compound; space group; theory; adsorption energy of S by HSE06 [eV]
(100) ordered Sn0.5Ge0.5O2 surface; I41/amd, #141; an ML model of the study of adsorption in HSE06 (starting from r²SCAN's structures); 1.25